Approximate values: calculated results with some random noise added.

Turning to interfacial As-site Te in the In₀.₅Al₀.₅As/In₀.₅Ga₀.₅As(001) heterostructure (0.72×10¹⁴ per cm²), the approximate r²SCAN interface segregation energy with respect to a bulk-like site in In₀.₅Al₀.₅As amounts to -0.30 eV.
Based on approximate r²SCAN, the energy of the highest saddle point for an impurity jump for S migration by the vacancy mechanism in C (Fd-3m, diamond-cubic, on C's site, paired with a vacancy of C, charge 0) (remark: The program warned of excitonic_instability at the lowest form or on the highest hop, so an electronic state may not be the lowest) is estimated at about 8.44 eV.
In the case of Hᵢ diffusion in tetragonal stannous oxide (singly positive), the ΔEm for migration in the (0 0 1) plane from approximate r²SCAN is 0.0 eV.
As for the Si₀.₅Ge₀.₅/Si(111) heterojunction with Pb on an interfacial Ge or Si site (1.95×10¹⁴ per cm²) (remark: the alloy is an ordered stand-in), the partitioning energy (bulk Si₀.₅Ge₀.₅ minus bulk Si) with approximate r²SCAN comes out at about 0.01 eV.
Entry for Cᵢ diffusion in zinc-blende ZnSe (net charge 0, unpaired electrons: 2) (remark: If the spin changes on the way, to 0 unpaired electrons, the barrier in r2SCAN could be as low as 0.99 eV; If the spin changes on the way, to 0 unpaired electrons, the barrier in HSE06 could be as low as 0.88 eV; In r2SCAN, in the smaller cell, this record's own spin lies at only 0.86 eV at the highest saddle of the path with 0 unpaired electrons): approximate HSE06 three-dimensional migration energy = about 1.69 eV.
The approximate r²SCAN number for the grain boundary segregation free energy of the N impurity in Pd at T = 800 K is about -0.27 eV.
The approximate r²SCAN result for the E_seg (from bulk Ge) of Sn substituting for Ge or Si at the interface of Ge grown on Si₀.₂₅Ge₀.₇₅(001) (0.79×10¹⁴ per cm²) (remark: the alloy is an ordered stand-in) is 0.0 eV.
The relative energy of the most stable configuration found at 4.44 Å separation (q = 0, closest pair set to zero) that approximate r²SCAN assigns to Se_{S}-Va_{S} in 2H-molybdenum(IV) sulfide (#194) is about -0.18 eV.
Approximate r²SCAN predicts the interface segregation energy with respect to a bulk-like site in Si₀.₇₅Ge₀.₂₅ for beryllium occupying germanium or silicon sites at the interface of silicon grown on (001)-oriented Si₀.₇₅Ge₀.₂₅ (1.66×10¹⁴ per cm²) (remark: the alloy is an ordered stand-in) to be -0.01 eV.
In the approximate r²SCAN description of B_{C}-B_{C} in 4H-silicon carbide (remark: B_C–B_C(+4) may not be converged; at or just beyond a band edge in HSE06), the (4+/+) transition level above the valence band is about -0.6 eV.
Checked the approximate HSE06 association energy for neutral defects (energy cost of separating the pair) for Sr_{Hf}-Zr_{Hf} in polar orthorhombic hafnium dioxide (#29) and got -0.41 eV.
What does approximate HSE06 + SOC give for the valence-band offset (CdTe minus MgTe) of the CdTe/MgTe heterojunction, strained to CdTe (110)? 0.6 eV.
Approximate r²SCAN predicts the three-dimensional migration energy for Ga migration by the interstitial mechanism in ZnTe (F-43m, zinc-blende, charge +1) to be about 0.95 eV.
We consider B_{Mg}-B_{Mg} in rock-salt magnesia, for which the approximate HSE06 (0/−) acceptor level above the valence band is 6.15 eV.
Note that the approximate r²SCAN+rVV10 with HSE06 band edges conduction-band offset (MgI₂ minus YOBr) for MgI2 on YOBr is -0.6 eV.
The conduction-band offset (InP minus Al₂O₃) for F-43m InP(111)B on R-3c Al2O3(0001), according to approximate r²SCAN+rVV10 with HSE06 band edges, is about -4.43 eV.
